Surrogate-model predictions

α-Al2O3 (space group R-3c), single La atom replacing Al as a nearest neighbour of substitutional Li on the Al site | ML-estimated HSE06 (remark: shallow levels aren't counted) | thermodynamic -1/-2 level above the valence band 2.11 eV
monoclinic Ga2O3, yttrium atom occupying a gallium site next to an oxygen interstitial | ML-predicted HSE06 (remark: shallow levels aren't counted) | thermodynamic +2/+1 level above the valence band 0.6 eV
polar orthorhombic HfO2 (space group Pca21), Sn on Hf's site next to Zr on Hf's site | estimated HSE06 (remark: shallow levels aren't counted) | transition level above valence band (0/-2) 4.64 eV
diamond-cubic germanium, silicon on a lattice site next to the vanadium interstitial | ML-DFT-HSE06 (remark: shallow levels aren't counted) | transition level ε(2+/+) measured from the VBM 0.2 eV
β-Si3N4, Ga substituting for N next to interstitial Be | estimated HSE06 (remark: shallow levels aren't counted) | transition level above valence band (+4/+3) 0.16 eV
tungstenite (WS2) (space group P63/mmc), nearest-neighbour configuration of substitutional Ti on the W site and the Mn_i defect | estimated HSE06 (remark: shallow levels aren't counted) | (+1/0) level measured from the valence band maximum 0.04 eV
quartz (SiO2) (space group P3221), Ag substituting for Si adjacent to a single N atom replacing O | ML-predicted HSE06 (remark: shallow levels aren't counted) | (+2/+1) level measured from the valence band maximum 0.72 eV
rutile SnO2 (space group P42/mnm), interstitial nitrogen beside a Co_i interstitial | ML-estimated HSE06 (remark: shallow levels aren't counted) | ε(+3/+2) − E_V 0.72 eV